Approximate values from a learned model for materials that may not exist (not simulated directly):

With ML-HSE06 + spin-orbit coupling, we obtain for the interface of Ga₀.₆₂₅In₀.₃₇₅As with In₀.₈₁₂₅Al₀.₁₈₇₅As₀.₀₆₂₅P₀.₉₃₇₅, coherently strained to (001)-oriented AlSb (remark: this method failed a lab check) a barrier height for electrons going from In₀.₃₇₅Ga₀.₆₂₅As to In₀.₈₁₂₅Al₀.₁₈₇₅As₀.₀₆₂₅P₀.₉₃₇₅ of 0.59 eV.
Calculations on the interface of In₀.₈₁₂₅Ga₀.₁₈₇₅As₀.₉₃₇₅P₀.₀₆₂₅ with InP₀.₈₁₂₅As₀.₁₈₇₅, coherently strained to (001)-oriented InP with ML-HSE06 + spin-orbit coupling (remark: this method failed a lab check) yield a barrier height for electrons going from In₀.₈₁₂₅Ga₀.₁₈₇₅As₀.₉₃₇₅P₀.₀₆₂₅ to InAs₀.₁₈₇₅P₀.₈₁₂₅ of 0.32 eV.
With ML-HSE06 + spin-orbit coupling, we obtain for the interface of Al₀.₃₇₅Ga₀.₆₂₅As₀.₅₆₂₅Sb₀.₄₃₇₅ with GaSb₀.₂₅As₀.₇₅, coherently strained to (001)-oriented In₀.₅₆₂₅Al₀.₄₃₇₅P (remark: this method failed a lab check) a barrier height for electrons going from Al₀.₃₇₅Ga₀.₆₂₅As₀.₅₆₂₅Sb₀.₄₃₇₅ to GaAs₀.₇₅Sb₀.₂₅ of -0.41 eV.
With ML-HSE06 + spin-orbit coupling, we obtain for Al0.3125Ga0.6875As0.6875P0.3125/In0.5625Al0.4375P on GaAs(001) (remark: this method failed a lab check) a barrier height for electrons going from Al₀.₃₁₂₅Ga₀.₆₈₇₅As₀.₆₈₇₅P₀.₃₁₂₅ to In₀.₅₆₂₅Al₀.₄₃₇₅P of -0.11 eV.
With ML-HSE06 + spin-orbit coupling, we obtain for the interface of InAs with Al₀.₅In₀.₅As, coherently strained to (001)-oriented GaSb (remark: this method failed a lab check) a barrier height for electrons going from InAs to In₀.₅Al₀.₅As of 0.62 eV.
Calculations on the interface of Al₀.₆₈₇₅In₀.₃₁₂₅N with In₀.₁₂₅Al₀.₅₆₂₅Ga₀.₃₁₂₅N, coherently strained to (0001)-oriented GaN with ML-HSE06 + spin-orbit coupling (remark: this method failed a lab check) yield a barrier height for electrons going from In₀.₃₁₂₅Al₀.₆₈₇₅N to In₀.₁₂₅Al₀.₅₆₂₅Ga₀.₃₁₂₅N of 0.47 eV.
Calculations on the interface of Ge₀.₉₀₆₂₅Si₀.₀₉₃₇₅ with Al₀.₉₃₇₅Ga₀.₀₆₂₅As₀.₈₁₂₅Sb₀.₁₈₇₅, coherently strained to (001)-oriented Si with ML-HSE06 + spin-orbit coupling (remark: this method failed a lab check) yield a barrier height for electrons going from Si₀.₀₉₃₇₅Ge₀.₉₀₆₂₅ to Al₀.₉₃₇₅Ga₀.₀₆₂₅As₀.₈₁₂₅Sb₀.₁₈₇₅ of -0.26 eV.
Calculations on In0.5625Ga0.4375As/In0.1875Ga0.8125As on In0.4375Al0.5625As(001) with ML-HSE06 + spin-orbit coupling (remark: this method failed a lab check) yield a barrier height for electrons going from In₀.₅₆₂₅Ga₀.₄₃₇₅As to In₀.₁₈₇₅Ga₀.₈₁₂₅As of 0.13 eV.
With ML-HSE06 + spin-orbit coupling, we obtain for the interface of Cd₀.₀₆₂₅Zn₀.₉₃₇₅Se with Ga₀.₀₆₂₅Al₀.₉₃₇₅As, coherently strained to (110)-oriented Ge (remark: this method failed a lab check) a barrier height for electrons going from Zn₀.₉₃₇₅Cd₀.₀₆₂₅Se to Al₀.₉₃₇₅Ga₀.₀₆₂₅As of 0.25 eV.
With ML-HSE06 + spin-orbit coupling, we obtain for the interface of Ga₀.₈₁₂₅In₀.₁₈₇₅As with ZnTe₀.₃₇₅S₀.₆₂₅, coherently strained to (001)-oriented GaP₀.₅Sb₀.₅ (remark: this method failed a lab check) a barrier height for electrons going from In₀.₁₈₇₅Ga₀.₈₁₂₅As to ZnS₀.₆₂₅Te₀.₃₇₅ of 0.59 eV.
Calculations on Cd0.25Zn0.75O/In0.25Al0.75N on Al0.35Ga0.65N(0001) with ML-HSE06 + spin-orbit coupling (remark: this method failed a lab check) yield a barrier height for electrons going from Cd₀.₂₅Zn₀.₇₅O to In₀.₂₅Al₀.₇₅N of 0.99 eV.
With ML-HSE06 + spin-orbit coupling, we obtain for the interface of In₀.₄₃₇₅Al₀.₅₆₂₅As₀.₈₇₅P₀.₁₂₅ with In₀.₁₂₅Ga₀.₈₇₅As₀.₆₈₇₅Sb₀.₃₁₂₅, coherently strained to (001)-oriented InP (remark: this method failed a lab check) a barrier height for electrons going from In₀.₄₃₇₅Al₀.₅₆₂₅As₀.₈₇₅P₀.₁₂₅ to In₀.₁₂₅Ga₀.₈₇₅As₀.₆₈₇₅Sb₀.₃₁₂₅ of -0.38 eV.
With ML-HSE06 + spin-orbit coupling, we obtain for the interface of Ga₀.₇₅Al₀.₂₅As with Ga₀.₃₁₂₅In₀.₆₈₇₅P, coherently strained to (001)-oriented InP (remark: this method failed a lab check) a barrier height for electrons going from Al₀.₂₅Ga₀.₇₅As to In₀.₆₈₇₅Ga₀.₃₁₂₅P of -0.05 eV.
Calculations on In0.9375Ga0.0625As/Hg0.4375Cd0.1875Mg0.375Se on InP(001) with ML-HSE06 + spin-orbit coupling (remark: this method failed a lab check) yield a barrier height for electrons going from In₀.₉₃₇₅Ga₀.₀₆₂₅As to Hg₀.₄₃₇₅Cd₀.₁₈₇₅Mg₀.₃₇₅Se of 0.07 eV.
Calculations on AlN/InN on GaN(0001) with ML-HSE06 + spin-orbit coupling (remark: this method failed a lab check) yield a barrier height for electrons going from AlN to InN of -1.58 eV.
With ML-HSE06 + spin-orbit coupling, we obtain for the interface of In₀.₅Ga₀.₅As₀.₀₆₂₅Sb₀.₉₃₇₅ with GaSb₀.₇₅P₀.₂₅, coherently strained to (001)-oriented In₀.₄₃₇₅Al₀.₅₆₂₅Sb (remark: this method failed a lab check) a barrier height for electrons going from In₀.₅Ga₀.₅As₀.₀₆₂₅Sb₀.₉₃₇₅ to GaP₀.₂₅Sb₀.₇₅ of -0.07 eV.
With ML-HSE06 + spin-orbit coupling, we obtain for the interface of Cd₀.₆₂₅Zn₀.₃₇₅Se with Hg₀.₄₃₇₅Zn₀.₅₆₂₅Se₀.₁₂₅Te₀.₈₇₅, coherently strained to (110)-oriented Ge₀.₉₃₇₅Sn₀.₀₆₂₅ (remark: this method failed a lab check) a barrier height for electrons going from Zn₀.₃₇₅Cd₀.₆₂₅Se to Hg₀.₄₃₇₅Zn₀.₅₆₂₅Se₀.₁₂₅Te₀.₈₇₅ of 0.11 eV.
With ML-HSE06 + spin-orbit coupling, we obtain for the interface of In₀.₀₆₂₅Al₀.₂₅Ga₀.₆₈₇₅As₀.₁₂₅P₀.₈₇₅ with In₀.₀₆₂₅Al₀.₁₈₇₅Ga₀.₇₅As₀.₈₁₂₅Sb₀.₁₈₇₅, coherently strained to (001)-oriented GaAs (remark: this method failed a lab check) a barrier height for electrons going from In₀.₀₆₂₅Al₀.₂₅Ga₀.₆₈₇₅As₀.₁₂₅P₀.₈₇₅ to In₀.₀₆₂₅Al₀.₁₈₇₅Ga₀.₇₅As₀.₈₁₂₅Sb₀.₁₈₇₅ of 0.04 eV.
With ML-HSE06 + spin-orbit coupling, we obtain for the interface of Ga₀.₇₅In₀.₂₅As with In₀.₃₁₂₅Ga₀.₆₈₇₅As₀.₄₃₇₅P₀.₅₆₂₅, coherently strained to (001)-oriented InP (remark: this method failed a lab check) a barrier height for electrons going from In₀.₂₅Ga₀.₇₅As to In₀.₃₁₂₅Ga₀.₆₈₇₅As₀.₄₃₇₅P₀.₅₆₂₅ of 0.27 eV.
With ML-HSE06 + spin-orbit coupling, we obtain for the interface of InP₀.₈₁₂₅As₀.₁₈₇₅ with Ga₀.₆₂₅In₀.₃₇₅As, coherently strained to (001)-oriented GaAs (remark: this method failed a lab check) a barrier height for electrons going from InAs₀.₁₈₇₅P₀.₈₁₂₅ to In₀.₃₇₅Ga₀.₆₂₅As of -0.10 eV.
Calculations on Al0.75Ga0.25As0.0625Sb0.9375/Hg0.625Cd0.375S on InP(001) with ML-HSE06 + spin-orbit coupling (remark: this method failed a lab check) yield a barrier height for electrons going from Al₀.₇₅Ga₀.₂₅As₀.₀₆₂₅Sb₀.₉₃₇₅ to Hg₀.₆₂₅Cd₀.₃₇₅S of -1.33 eV.
With ML-HSE06 + spin-orbit coupling, we obtain for the interface of Ga₀.₆₂₅In₀.₃₇₅As with Zn₀.₃₇₅Cd₀.₆₂₅S₀.₉₃₇₅Se₀.₀₆₂₅, coherently strained to (001)-oriented In₀.₂₅Ga₀.₇₅As (remark: this method failed a lab check) a barrier height for electrons going from In₀.₃₇₅Ga₀.₆₂₅As to Zn₀.₃₇₅Cd₀.₆₂₅S₀.₉₃₇₅Se₀.₀₆₂₅ of 0.14 eV.
With ML-HSE06 + spin-orbit coupling, we obtain for the interface of Ge₀.₂₅Si₀.₇₅ with GaAs, coherently strained to (001)-oriented Si (remark: this method failed a lab check) a barrier height for electrons going from Si₀.₇₅Ge₀.₂₅ to GaAs of 0.31 eV.
With ML-HSE06 + spin-orbit coupling, we obtain for In0.25Ga0.75As0.75Sb0.25/InAs0.125P0.875 on InP(001) (remark: this method failed a lab check) a barrier height for electrons going from In₀.₂₅Ga₀.₇₅As₀.₇₅Sb₀.₂₅ to InAs₀.₁₂₅P₀.₈₇₅ of 0.09 eV.
Calculations on In0.1875Al0.1875Ga0.625N/In0.375Al0.625N on AlN(10−10) with ML-HSE06 + spin-orbit coupling (remark: this method failed a lab check) yield a barrier height for electrons going from In₀.₁₈₇₅Al₀.₁₈₇₅Ga₀.₆₂₅N to In₀.₃₇₅Al₀.₆₂₅N of -0.12 eV.
Calculations on In0.1875Al0.125Ga0.6875As0.75P0.25/In0.5Al0.5As0.3125P0.6875 on GaAs(001) with ML-HSE06 + spin-orbit coupling (remark: this method failed a lab check) yield a barrier height for electrons going from In₀.₁₈₇₅Al₀.₁₂₅Ga₀.₆₈₇₅As₀.₇₅P₀.₂₅ to In₀.₅Al₀.₅As₀.₃₁₂₅P₀.₆₈₇₅ of 0.14 eV.
Calculations on the interface of Cd₀.₆₈₇₅Hg₀.₃₁₂₅Se with Ga₀.₈₁₂₅In₀.₁₈₇₅Sb, coherently strained to (001)-oriented In₀.₇₅Al₀.₂₅As with ML-HSE06 + spin-orbit coupling (remark: this method failed a lab check) yield a barrier height for electrons going from Hg₀.₃₁₂₅Cd₀.₆₈₇₅Se to In₀.₁₈₇₅Ga₀.₈₁₂₅Sb of 0.97 eV.
With ML-HSE06 + spin-orbit coupling, we obtain for the interface of Ga₀.₅Al₀.₅P with AlP₀.₀₆₂₅As₀.₉₃₇₅, coherently strained to (001)-oriented AlSb (remark: this method failed a lab check) a barrier height for electrons going from Al₀.₅Ga₀.₅P to AlAs₀.₉₃₇₅P₀.₀₆₂₅ of 0.29 eV.
Calculations on the interface of Ga₀.₃₇₅In₀.₆₂₅As with Al₀.₃₇₅In₀.₆₂₅P, coherently strained to (001)-oriented GaAs with ML-HSE06 + spin-orbit coupling (remark: this method failed a lab check) yield a barrier height for electrons going from In₀.₆₂₅Ga₀.₃₇₅As to In₀.₆₂₅Al₀.₃₇₅P of 0.78 eV.
With ML-HSE06 + spin-orbit coupling, we obtain for the interface of In₀.₁₂₅Al₀.₅₆₂₅Ga₀.₃₁₂₅N with Zn₀.₉₃₇₅Cd₀.₀₆₂₅O, coherently strained to (101̄0)-oriented ZnO (remark: this method failed a lab check) a barrier height for electrons going from In₀.₁₂₅Al₀.₅₆₂₅Ga₀.₃₁₂₅N to Cd₀.₀₆₂₅Zn₀.₉₃₇₅O of -0.68 eV.
With ML-HSE06 + spin-orbit coupling, we obtain for the interface of ZnSe₀.₈₇₅S₀.₁₂₅ with Ga₀.₃₁₂₅Al₀.₆₈₇₅As, coherently strained to (001)-oriented GaAs (remark: this method failed a lab check) a barrier height for electrons going from ZnS₀.₁₂₅Se₀.₈₇₅ to Al₀.₆₈₇₅Ga₀.₃₁₂₅As of 0.27 eV.
With ML-HSE06 + spin-orbit coupling, we obtain for MgS/ZnS0.0625Se0.4375Te0.5 on GaAs(001) (remark: this method failed a lab check) a barrier height for electrons going from MgS to ZnS₀.₀₆₂₅Se₀.₄₃₇₅Te₀.₅ of -0.20 eV.